We used a machine-learned model to estimate what the named method would give for every value below; these are not calculations or measurements. Some random noise has been added.

The ML-HSE06 result for the binding energy (neutral pair relative to its separate neutral parts, positive if bound) of a single Li interstitial as a nearest neighbour of a single Ti interstitial in Ge (Fd-3m) is 0.5 eV.
The ML-HSE06 prediction for the pair binding strength (energy by which the neutral pair lies below its separate neutral constituents) of the Ge-on-Si substitution and Na at a site normally held by Si side by side in silicon is 0.2 eV.
Within the ML-HSE06 approximation, the total association energy (energy released when the vacancy and all dopants come together, all species neutral) for a complex of one vacancy and one N and two Ga on adjoining lattice sites in germanium takes the value 2.67 eV.
With the ML-HSE06 functional, the binding energy (energy released when two neutral defects form a neutral pair) for a defect pair in Ge with Ba occupying one Ge site next to Ni on the Ge sublattice works out to 1.5 eV.
The pairing energy (isolated neutral defects minus neutral pair, positive if bound) for germanium containing interstitial Ag and Au at a site normally held by Ge as nearest neighbours, according to ML-HSE06, is 1.1 eV.
The ML-HSE06 functional places the neutral binding energy (referenced to the two isolated neutral defects, positive if pairing is favoured) for the nearest-neighbour configuration of interstitial S and Pt on the Si sublattice in silicon at 1.33 eV.
This section concerns interstitial Cl bound to a cluster of four Bi substituted next to a vacancy in Si (remark: all defects neutral), whose interstitial-to-cluster binding energy in ML-HSE06 is 0.87 eV.
Density functional theory with ML-HSE06 puts the neutral binding energy (referenced to the two isolated neutral defects, positive if pairing is favoured) for the first-neighbour pair formed by a single vanadium interstitial and an interstitial Mn atom in silicon at about 1.46 eV.
Here the defect binding energy (pair and separate parts all uncharged, positive means bound) for Br occupying one Si site and an extra N atom between lattice sites on neighbouring sites in Si is given by ML-HSE06 as 1.3 eV.
Evaluating the total binding energy for the Ge2P2V cluster in silicon (remark: all defects neutral) with ML-HSE06 gives 4.2 eV.
Method: ML-HSE06; property: trap binding energy (last interstitial only, all species neutral, positive if trapped); structure: the complex formed when an extra Ru atom between lattice sites joins a monovacancy with two P substituted in its first shell in germanium; value: 4.1 eV.
We consider the first-neighbour pair formed by Nb occupying one Ge site and In occupying one Ge site in SiGe, for which the ML-HSE06 neutral binding energy (referenced to the two isolated neutral defects, positive if pairing is favoured) is 1.40 eV.
Based on ML-HSE06, the interstitial detachment energy (cost of moving the added interstitial far from the cluster, all species neutral) for Ag at an interstitial site trapped by a vacancy decorated with two P on adjacent substitutional sites in Si (Fd-3m) is estimated at 4.0 eV.
